Surrogate-model predictions

With ML-estimated r2SCAN, we obtain for interstitial C diffusion in β-silicon nitride (No. 176) (charge state 0) a migration barrier of 1.23 eV. Calculations on a S dopant on an O site adjacent to a missing O atom in rutile titanium dioxide with ML-estimated HSE06 yield a binding energy (positive if they attract) (S_O(+4) + v_O(+2) → S_O–v_O(+6)) of 0.3 eV. Calculations on Ca on La's site next to Sn on Al's site in rhombohedral LaAlO3 (R-3c) with surrogate HSE06 yield a binding energy (positive if they attract) (Ca_La(+1) + Sn_Al(+1) → Ca_La–Sn_Al(+2)) of -0.02 eV. With ML-predicted HSE06, we obtain for a C dopant on an O site adjacent to a W dopant on a Hf site in m-hafnium oxide (remark: shallow levels aren't counted) a transition level above valence band (+6/+4) of 2.02 eV. Calculations on a Fe dopant on a W site adjacent to a missing S atom in 2H-tungsten disulfide (No. 194) with estimated HSE06 yield a binding energy (positive if they attract) (Fe_W(0) + v_S(-1) → Fe_W–v_S(-1)) of 0.52 eV. Calculations on interstitial Co diffusion in 4H-silicon carbide (No. 186) (charge state 0) with ML-r2SCAN yield a migration barrier of 1.36 eV. With surrogate HSE06, we obtain for a S dopant on a N site adjacent to F in an interstitial position in gallium nitride a binding energy (positive if they attract) (S_N(+1) + F_i(+1) → S_N–F_i(+2)) of -0.28 eV. Calculations on an In-on-As antisite defect adjacent to a Se dopant on an As site in CuAu-I ordered GaInAs₂ (No. 115) (ordered arrangement of the alloy atoms) with ML-HSE06 yield a binding energy (positive if they attract) (Fermi level at mid-gap) of 0.28 eV. Calculations on P on O's site next to P on O's site in alpha-quartz SiO2 (P3221) with ML-predicted HSE06 (remark: shallow levels aren't counted) yield a transition level above valence band (+3/+2) of 0.06 eV. Calculations on La on Sn's site next to Y on Sn's site in alpha-SnO (P4/nmm) with ML-predicted HSE06 yield a binding energy (positive if they attract) (La_Sn(+1) + Y_Sn(+1) → La_Sn–Y_Sn(+2)) of -0.15 eV. With surrogate HSE06, we obtain for a Lu dopant on a B site adjacent to a W dopant on a B site in cubic boron arsenide a binding energy (positive if they attract) (Lu_B(0) + W_B(0) → Lu_B–W_B(0)) of 0.17 eV. With ML-estimated r2SCAN, we obtain for interstitial Cr diffusion in zinc blende boron nitride (No. 216) (charge state 0) a migration barrier of 2.35 eV. Calculations on I on Si's site next to Sn on Si's site in diamond cubic Si (Fd-3m) with ML-predicted HSE06 yield a binding energy (positive if they attract) (I_Si(+2) + Sn_Si(0) → I_Si–Sn_Si(+2)) of 0.24 eV. Calculations on interstitial Si diffusion in zinc oxide (charge state +2) with ML-predicted r2SCAN yield a migration barrier of 1.07 eV. With ML-predicted HSE06, we obtain for Be in an interstitial position adjacent to Mn in an interstitial position in sinoite (disilicon dinitride oxide) (remark: shallow levels aren't counted) a transition level above valence band (+2/+1) of 2.94 eV. With surrogate HSE06, we obtain for a B dopant on a Zr site adjacent to a Cd dopant on a Zr site in monoclinic zirconia (No. 14) a binding energy (positive if they attract) (B_Zr(+1) + Cd_Zr(+1) → B_Zr–Cd_Zr(+2)) of 1.19 eV. With ML-HSE06, we obtain for Hf on Sr's site next to Zr on Ti's site in tetragonal SrTiO3 (I4/mcm) a binding energy (positive if they attract) (Hf_Sr(0) + Zr_Ti(0) → Hf_Sr–Zr_Ti(0)) of -0.02 eV. With ML-predicted r2SCAN, we obtain for interstitial Pd diffusion in zinc blende ZnS (No. 216) (charge state +2) a migration barrier of 0.76 eV. With estimated HSE06, we obtain for a B dopant on an In site adjacent to a W dopant on an In site in indium phosphide a binding energy (positive if they attract) (B_In(0) + W_In(+1) → B_In–W_In(+1)) of 0.07 eV. With surrogate HSE06, we obtain for C in an interstitial position adjacent to Cu in an interstitial position in α-alumina (remark: shallow levels aren't counted) a transition level below conduction band (+1/0) of 3.46 eV. With estimated HSE06, we obtain for a Ge dopant on a Ga site adjacent to F in an interstitial position in beta-gallium oxide (remark: shallow levels aren't counted) a transition level below conduction band (+1/0) of 3.36 eV. Calculations on C on Zn's site next to Li on Zn's site in zinc-blende ZnSe (F-43m) with ML-estimated HSE06 yield a binding energy (positive if they attract) (C_Zn(0) + Li_Zn(-1) → C_Zn–Li_Zn(-1)) of 0.3 eV. With estimated HSE06, we obtain for a Ba dopant on a Mo site adjacent to Co in an interstitial position in 2H-molybdenum disulfide (No. 194) a binding energy (positive if they attract) (between neutral defects) of 1.55 eV. Calculations on a C dopant on a Mg site adjacent to a Ga dopant on a Mg site in magnesium oxide with surrogate HSE06 yield a binding energy (positive if they attract) (C_Mg(-2) + Ga_Mg(-1) → C_Mg–Ga_Mg(-3)) of 2.29 eV. With surrogate HSE06, we obtain for a Si dopant on a Ge site adjacent to Na in an interstitial position in α-quartz germanium dioxide (No. 152) a binding energy (positive if they attract) (Si_Ge(0) + Na_i(+1) → Si_Ge–Na_i(+1)) of -0.03 eV. With ML-predicted HSE06, we obtain for interstitial Ca diffusion in bixbyite scandium oxide (No. 206) (charge state +2) a migration barrier of 1.82 eV. With ML-r2SCAN, we obtain for diffusion of Ni-site Lu via Ni vacancies in orthorhombic nickel monosilicide (No. 62) a migration barrier of 2.51 eV. With estimated HSE06, we obtain for O on Sb's site next to Sn on Ga's site in zinc-blende GaSb (F-43m) a binding energy (positive if they attract) (between neutral defects) of 1.18 eV. With surrogate HSE06, we obtain for a S dopant on an O site adjacent to Na in an interstitial position in alpha-beryllium oxide a binding energy (positive if they attract) (S_O(+1) + Na_i(+1) → S_O–Na_i(+2)) of -0.52 eV. Calculations on a Sr dopant on a Si site adjacent to an Y dopant on a Hf site in hafnium silicate (No. 141) with ML-HSE06 yield a binding energy (positive if they attract) (Sr_Si(0) + Y_Hf(-1) → Sr_Si–Y_Hf(-1)) of 0.29 eV. Calculations on diffusion of C-site Ru via C vacancies in diamond-cubic carbon (No. 227) (charge state -1) with ML-predicted HSE06 yield a migration barrier of 7.52 eV. Calculations on a La dopant on a Hf site adjacent to a Sc dopant on a Hf site in HZO (No. 7) (ordered arrangement of the alloy atoms) with ML-HSE06 yield a binding energy (positive if they attract) (Fermi level at the host's own trapped hole's level) of 0.96 eV.